Machine-learning estimates, not calculations

surrogate HSE06 run on alpha-quartz GeO2 [P3121], In_Ge substitution next to Y substituting for Ge finished: equilibrium binding energy at mid-gap = -0.49 eV
estimated HSE06 run on CaF2 [Fm-3m], Na_Ca substitutional defect with the Si-on-Ca substitution as its nearest neighbour finished: energy gain upon Na_Ca(-1) + Si_Ca(-2) → Na_Ca–Si_Ca(-3) = -0.45 eV
ML-estimated HSE06 run on monoclinic ZrO2 [P21/c], Ge atom occupying a Zr site next to Na substituting for Zr finished: binding energy (positive if they attract) (Ge_Zr(0) + Na_Zr(-3) → Ge_Zr–Na_Zr(-3)) = 0.54 eV
surrogate HSE06 run on 3C-SiC, Pt on the Si sublattice next to an interstitial F atom finished: equilibrium binding energy at the conduction band's bottom = -0.06 eV
ML-estimated HSE06 run on tungstenite (WS2) [P63/mmc], nearest-neighbor pair of interstitial N and Ag on the W site finished: complex binding energy for total charge -2 = 1.12 eV
surrogate HSE06 run on zinc-blende GaAs, silver atom occupying a gallium site next to barium substituting for gallium finished: binding energy with pair and constituents neutral = 0.58 eV
estimated HSE06 run on monoclinic HfO2, Sr in place of one Hf atom beside Al in place of one Hf atom finished: energy lowering upon pairing, Al_Hf(0) + Sr_Hf(0) → Al_Hf–Sr_Hf(0) = 1.73 eV
ML-HSE06 hybrid DFT run on C [Fd-3m], substitutional Bi next to substitutional vanadium finished: pair binding energy ((Bi_C-vanadium_C)⁺ from Bi_C⁺ + vanadium_C⁰, positive if bound) = 1.07 eV
surrogate HSE06 run on α-quartz SiO2, one Cu atom in an interstitial position and Na at an interstitial site side by side finished: binding energy (positive if they attract) (Cu_i(-1) + Na_i(+1) → Cu_i–Na_i(0)) = 1.8 eV
estimated HSE06 run on cubic Sc2O3 [Ia-3], gallium on the oxygen site paired with selenium at an oxygen site finished: association energy for Ga_O(0) + Se_O(0) → Ga_O–Se_O(0) = 1.02 eV
estimated HSE06 run on wurtzite AlN, P_Al-Zn_Al pair finished: binding energy (Fermi level at the conduction band's bottom) = -0.63 eV
surrogate HSE06 run on 2H-MoS2 [P63/mmc], single Sn atom replacing Mo and Ti substituting for Mo on neighbouring sites finished: binding energy associated with Sn_Mo(-1) + Ti_Mo(-1) → Sn_Mo–Ti_Mo(-2) = -0.04 eV
estimated HSE06 run on h-BN, Mg_B substitutional defect in the first coordination shell of substitutional Ti on the B site finished: charge-conserving binding energy for Mg_B(-1) + Ti_B(0) → Mg_B–Ti_B(-1) = 0.66 eV
surrogate HSE06 run on orthorhombic Si2N2O, 1NN complex of Te on the O sublattice with Ta on the Si sublattice finished: energy lowering upon pairing, Ta_Si(+1) + Te_O(+2) → Ta_Si–Te_O(+3) = -0.14 eV
surrogate HSE06 run on ZrSiO4 [I41/amd], Ti at a Zr site beside Li at a Si site finished: neutral binding energy = 0.7 eV
ML-estimated HSE06 run on MgO [Fm-3m], nearest-neighbour configuration of Ti on the Mg sublattice and Be on the Mg sublattice finished: binding energy (positive if they attract) (Be_Mg(0) + Ti_Mg(0) → Be_Mg–Ti_Mg(0)) = 0.44 eV
ML-HSE06 run on θ-Al2O3 [C2/m], fluorine interstitial beside a Zr_Al substitution finished: binding energy (positive if they attract) (Zr_Al(-1) + F_i(-1) → Zr_Al–F_i(-2)) = 0.37 eV
surrogate HSE06 run on crystalline InGaZnO4, with Ga and Zn ordered in rows, complex of substitutional Ba on the Zn sublattice and a vacancy on the Ga site finished: binding energy of the pair in charge state 0 = 1.46 eV
ML-estimated HSE06 run on c-Si, interstitial Li next to interstitial Na finished: neutral-state association energy = 0 eV
estimated HSE06 run on hafnon, HfSiO4, nearest-neighbor pair of Ti replacing a Si atom and a Na atom occupying a Si site finished: binding energy for E_F pinned at the valence band's top = -0.01 eV
estimated HSE06 run on HfZrO4 [Pc], Ge substituting for Zr directly beside substitutional Ga on the Hf site, an ordered alloy finished: binding energy for E_F pinned at the host's own trapped hole's level = 0.22 eV
surrogate HSE06 run on beta-Ga2O3, Al on Ga's site next to As on O's site finished: complex binding energy, Al_Ga(0) + As_O(-1) → Al_Ga–As_O(-1) = -0.18 eV
ML-estimated HSE06 run on hexagonal GaN, complex of sodium at a gallium site and a N_i interstitial finished: E_B (neutral) = 3.63 eV
ML-HSE06 run on bixbyite In2O3, vacancy of In next to interstitial Be finished: binding energy (positive if they attract) (v_In(-3) + Be_i(+2) → v_In–Be_i(-1)) = 4.27 eV